crystal & space group & theory & bulk modulus [GPa] \\
\hline
Pt1 Rh1 Si1 Ti1 & P6₃/m, hexagonal & ML-r2SCAN & 221 \\